These calculated values have been blurred a little, so none is exact

At the approximate HSE06 level, a complex of carbon on the oxygen site and strontium on the hafnium site in polar orthorhombic HfO2 shows a E(-1/-2) − E_VBM of 3.94 eV.
According to approximate HSE06, C on Al's site next to Ga on Al's site in alpha-Al2O3 in R-3c (remark: C_Al–Ga_Al(-4) has rearranged away from the named sites; the host may rearrange around C_Al–Ga_Al(-4); C_Al–Ga_Al(-4) may not be converged; C_Al–Ga_Al(-5) can rearrange into a lower defect; C_Al–Ga_Al(-5) has rearranged away from the named sites; the host may rearrange around C_Al–Ga_Al(-5); some electrons of C_Al–Ga_Al(-5) may be the host's own; C_Al–Ga_Al(-5) may not be converged) has a -4/-5 level relative to the VBM of 8.12 eV.